Estimated by a model fitted to DFT

Within ML-estimated HSE06, the Mg-S pair (Mg(In)–S(O)) in bixbyite indium sesquioxide (remark: shallow levels aren't counted) is found to have a (5+/3+) defect level below the bottom of the conduction band of 1.5 eV.

Within surrogate HSE06, the Li-Li pair (Li(i)–Li(i)) in 3C-carborundum (F-43m, cubic) is found to have an association energy (EF = Ev + Eg/2, isolated defects minus complex) of -0.29 eV.

Within ML-estimated HSE06, Li on Al's site next to a vacancy of Al in θ-Al2O3 (C2/m) is found to have an association energy (Li(Al)[0] + V(Al)[+] -> (Li(Al)-V(Al))[+], isolated defects minus complex) of 0.98 eV.

Within surrogate HSE06, the Re-Zr pair (Re(Ga)–Zr(Ga)) in gallium(III) nitride (GaN) is found to have an association energy (Re(Ga)[2+] + Zr(Ga)[+] -> (Re(Ga)-Zr(Ga))[3+], isolated defects minus complex) of -0.73 eV.

Within estimated r²SCAN, diffusion of interstitial vanadium in monoclinic zirconium oxide (P21/c, monoclinic) (q = +5) is found to have a migration barrier of 2.01 eV.

Within ML-HSE06, Ca on Zr's site next to interstitial H in HfZrO4 (Pc) (an ordered alloy) is found to have an association energy (Ca(Zr)[0] + H(i)[+] -> (Ca(Zr)-H(i))[+], isolated defects minus complex) of 0.32 eV.

Within ML-predicted HSE06, Cd migration by the interstitial mechanism in HfO2 (P21/c) (monoclinic, charge 0) is found to have a migration barrier of 2.2 eV.

Within ML-estimated HSE06, the Al-Sc pair (Al(Ga)–Sc(Ga)) in gallium(III) arsenide (GaAs) is found to have an association energy (neutral defects, isolated defects minus complex) of -0.01 eV.

The As-Be pair (As(B)–Be(B)) in h-boron nitride (P63/mmc, hexagonal) was studied in surrogate HSE06 (remark: shallow levels aren't counted), where its (+/0) defect level above the top of the valence band equals 3.11 eV.

Within estimated HSE06, the O-Zn pair (O(Ga)–Zn(Ga)) in indium gallium zinc oxide (InGaZnO4) (P2/m, monoclinic) (ordered alloy phase) is found to have an association energy (O(Ga)[0] + Zn(Ga)[−] -> (O(Ga)-Zn(Ga))[−], isolated defects minus complex) of 0.31 eV.

The As-C pair (As(N)–C(N)) in aluminium nitride (AlN) was studied in ML-predicted HSE06 (remark: shallow levels aren't counted), where its (3+/2+) defect level above the top of the valence band equals 0.58 eV.

Within ML-HSE06, the C-Na pair (C(i)–Na(i)) in elemental silicon (Si) (remark: shallow levels aren't counted) is found to have an acceptor ionization energy (0/−) of 1.09 eV.

Within estimated r²SCAN, diffusion of interstitial Sr in α-quartz silicon dioxide (P3221, trigonal) (q = +2) is found to have a migration barrier of 0.38 eV.

Within estimated HSE06, diffusion of interstitial Sb in germanium (Ge) (q = +3) is found to have a migration barrier of 1.42 eV.

The Al-Fe pair (Al(Zn)–Fe(Zn)) in zinc(II) oxide (ZnO) was studied in ML-predicted HSE06, where its association energy (Al(Zn)[+] + Fe(Zn)[0] -> (Al(Zn)-Fe(Zn))[+], isolated defects minus complex) equals 0.04 eV.